Estimates, from a fitted model

Each compound, then its ML-estimated Debye temperature [kelvin]
Sr₂NiGe₃ is 273
Al2Os3C (space group P4132) is 325
PrIrSi3 is 380
SmZrP is 318
Rb₄Ru₂Br₁₀O is 127
Cd₂SeO₅ (space group Pna2₁, orthorhombic) is 287
SeCuSb (space group P6₃mc, hexagonal) is 221
ScCoB is 544
CdInAgSe₃ (space group F-43m, cubic) is 167
YbAlNi₄ is 350
Nb₀.₂₃Ti₀.₇₇Se₂ is 231
NaMoO₄ is 318
Ca2EuAs2 is 265
Cu₂P is 328
Tb2F2In is 238
HfTiVN₃ is 606
Er₂B₂BrClO₅ is 320
Sn(SO₄)₂ is 356
Bi₀.₇₅Sn₀.₂₅CePt (space group F-43m, cubic) is 204
GdRhC₂ is 366
Mn₆Mo₆C is 424
LaNi₂AsC is 338
Ce₂TbH₆ is 339
Er4Cr4O11 is 509